In place of calculations or measurements, all entries below give a machine-learned model's estimate of what the named method would yield. Some random noise has been added.

ML-estimated r2SCAN+rVV10 | an interface holding 4.4 atoms of O per square nanometre between In(101) and NaF(001) (rock salt structure) (remark: this method failed a lab check: a work of adhesion's change between two substrates) | relaxed separation energy per unit area | 0.4 J/m2
The work of separation (relaxed separated slabs minus the joined interface, per unit area, with the impurity on its preferred side) for the interface between Al3Sc(111) and TaSi2(0001) (C40 structure) containing Cl at a dose of 5.1e14 cm^-2 (remark: this method has passed no lab check, and failed one on pairs that react), according to ML-estimated r2SCAN+rVV10, is about 0.8 J/m2.
For a system consisting of the F interstitial and substitutional Zn on the Si site on neighbouring sites in Si, the ML-estimated HSE06 pair binding energy (energy of the isolated neutral defects minus that of the neutral pair) is 1.6 eV.
The ML-estimated r2SCAN value of the segregation energy per atom (most stable interface position minus a position inside the semiconductor) for Mg on a host lattice site at the boundary between Si(110) and a film of Nb3Sn (remark: an idealized interface) is -2.3 eV.
The ML-estimated r2SCAN result for the relaxed work of adhesion of an overlayer of Ag(111) on TiO2(110) (rutile structure) with 9.6 Mg atoms per square nanometre at the buried interface (remark: not checked against measurements) is about 2.0 J/m².
Within ML-estimated r2SCAN+rVV10, the separation energy per unit area (after relaxation, impurity kept on the side that minimizes the energy) for the TiN(001)/SiO2(001) (α-cristobalite structure) interface after the addition of O at an areal density of 10.4 nm^-2 (remark: this method failed a lab check: a work of adhesion's change between two substrates) comes to about 2.02 J/m².
For a system consisting of an extra Mn atom between lattice sites at the boundary between Si(111) and a film of YGe (CrB type) (remark: an idealized interface), the ML-estimated r2SCAN segregation energy per dopant atom is about -1.7 eV.
As for an interstitial Al atom at the buried interface of Hf2Au-covered Si(110) (remark: an idealized interface), the dopant segregation energy (best interface site relative to the semiconductor interior, negative if the interface is preferred) with ML-estimated r2SCAN comes out at about -2.4 eV.
